ML-r²SCAN gives a-SiO2/a-HfO2 (oxide layer: 75% Ta + 25% Ca) (remark: a learned potential made the glass; this method failed a lab check; the HfO2 is largely crystalline) a threshold-voltage change (ΔV_TH) of -0.316 V.